compound & method & unrelaxed work of separation W$_{sep}$ [J/m^2] \\
\hline
monolayer arsenene supported on Cd(10$\bar{1}$0) & ML-r2SCAN+rVV10 & 0.39 \\
monolayer WSi2N4 on Nb(110) & ML-r2SCAN+rVV10 & 0.46 \\
monolayer h-BN supported on As(01$\bar{1}$2) & ML-r2SCAN+rVV10 & 0.29 \\
monolayer SnS on CuZn(110) & ML-r2SCAN+rVV10 & 0.82 \\
monolayer GeS supported on Pt$_{3}$Sn(111) & ML-r2SCAN+rVV10 & 1.75 \\
monolayer MoSi$_{2}$N$_{4}$ supported on NiTe$_{2}$ & ML-r2SCAN+rVV10 & 0.29 \\
monolayer ZrNCl supported on Cd(0001) & ML-r2SCAN+rVV10 & 0.36 \\
monolayer GaSe supported on ZrTe$_{2}$ & ML-r2SCAN+rVV10 & 0.24 \\
monolayer ZrSe$_{3}$ supported on VTe$_{2}$ & ML-r2SCAN+rVV10 & 0.30 \\
monolayer ZrS$_{2}$ supported on Ni(100) & ML-r2SCAN+rVV10 & 2.08 \\
monolayer SnSe2 on TiN(100) & ML-r2SCAN+rVV10 & 1.16 \\
monolayer PtTe$_{2}$ supported on Cr(110) & ML-r2SCAN+rVV10 & 2.00 \\
monolayer PdSe2 on Pd(111) & ML-r2SCAN+rVV10 & 1.81 \\
monolayer WSSe (S side down) on IrO2(110) & ML-r2SCAN+rVV10 & 0.54 \\
monolayer arsenene supported on Ta(110) & ML-r2SCAN+rVV10 & 3.23 \\
monolayer SnO on Mg(0001) & ML-r2SCAN+rVV10 & 0.30 \\